{"formula": "Sn0.61In0.25Al0.14O1.8 glass", "xc": "ML-r2SCAN+rVV10", "remark": "a learned potential made the glass", "modulus of elasticity [GPa]": 128}
{"formula": "amorphous Zr96Zn4 oxide", "xc": "ML-r2SCAN+rVV10", "remark": "a learned potential made the glass", "modulus of elasticity [GPa]": 140}
{"formula": "Te0.55Se0.25Ge0.2 glass", "xc": "ML-r2SCAN+rVV10", "remark": "a learned potential made the glass", "modulus of elasticity [GPa]": 18}
{"formula": "amorphous As89N11 at 2.395 g/cm³", "xc": "ML-r2SCAN+rVV10", "remark": "a learned potential made the glass", "modulus of elasticity [GPa]": 52}
{"formula": "C0.61P0.21H0.14Nb0.04 glass (density 2.093 g/cm³)", "xc": "ML-r2SCAN+rVV10", "remark": "a learned potential made the glass", "modulus of elasticity [GPa]": 148}
{"formula": "P0.65W0.18Zr0.17O2.5 glass", "xc": "ML-r2SCAN+rVV10", "remark": "a learned potential made the glass", "modulus of elasticity [GPa]": 52}
{"formula": "Al0.42Si0.33K0.21Y0.04O1.46 glass", "xc": "ML-r2SCAN+rVV10", "remark": "a learned potential made the glass", "modulus of elasticity [GPa]": 63}
{"formula": "amorphous Si80Fe20 oxynitride with 63% N", "xc": "ML-r2SCAN+rVV10", "remark": "a learned potential made the glass", "modulus of elasticity [GPa]": 175}
{"formula": "amorphous Ti52Y48 oxide", "xc": "ML-r2SCAN+rVV10", "remark": "a learned potential made the glass", "modulus of elasticity [GPa]": 120}
{"formula": "silicon-carbon-nitrogen glass (8 at.% Si, 86 at.% C and 6 at.% N, density 3.321 g/cm³)", "xc": "ML-r2SCAN+rVV10", "remark": "a learned potential made the glass", "modulus of elasticity [GPa]": 637}
{"formula": "S0.71Te0.29 glass", "xc": "ML-r2SCAN+rVV10", "remark": "a learned potential made the glass", "modulus of elasticity [GPa]": 13}
{"formula": "amorphous Zn81W10La9 oxide", "xc": "ML-r2SCAN+rVV10", "remark": "a learned potential made the glass", "modulus of elasticity [GPa]": 82}
{"formula": "In0.67Si0.15Ge0.12Hf0.06O1.67 glass", "xc": "ML-r2SCAN+rVV10", "remark": "a learned potential made the glass", "modulus of elasticity [GPa]": 99}
{"formula": "amorphous Al40Zr33W27 oxide", "xc": "ML-r2SCAN+rVV10", "remark": "a learned potential made the glass", "modulus of elasticity [GPa]": 93}
{"formula": "Sn0.63Al0.31In0.06O1.81 glass", "xc": "ML-r2SCAN+rVV10", "remark": "a learned potential made the glass", "modulus of elasticity [GPa]": 141}
{"formula": "La0.66Ta0.25Ca0.09O1.7 glass", "xc": "ML-r2SCAN+rVV10", "remark": "a learned potential made the glass", "modulus of elasticity [GPa]": 83}